Estimates, from a fitted model

# ML-estimated band gap [eV]
BiMnTe₅Zn₇ = 1.28
Hg3(SN)2 = 1.72
Ag0.82Ba6Sn6.18S16 = 1.71
BiMnOS = 1.12
Ba₀.₀₅Ag₀.₉₅RhO₂ (space group R-3m, #166) = 1.72
Bi₀.₇₅V₀.₂₅O₂ = 2.25
P₂S₅SeW = 1.89
Al₂EuSe₄ = 2.78